Values estimated by a neural network for real and hypothetical materials

- Ir8As2P (space group R-3m): ML-DFT (r2SCAN) plasma energy ħω_p 5.32 eV
- a-SiO2/a-HfO2 heterostructure with a ternary oxide interlayer of 75 cation% Ag and 25 cation% Sm: ML-DFT (r2SCAN) (remark: a learned potential made the glass; this method failed a lab check; the HfO2 is largely crystalline) ΔVth -0.882 V
- CaZr14Al7BRh (space group P2/m), (11-1) surface: ML-r2SCAN+rVV10 E_vac − EF 3.61 eV
- I41md TaAs(001)/P-4m2 InGaAs2(100) [zincblende (110)] contact: ML-r2SCAN+rVV10 with HSE06 band edges (remark: this method failed a lab check) n-type SBH 0.09 eV